Calculated results with some random noise added

We ran approximate HSE06 on the first-neighbour pair formed by C substituting for O and the C_O substitutional defect in β-Ga2O3 (space group C2/m) and found that its ε(-1/-2) above the valence band maximum is 3.12 eV.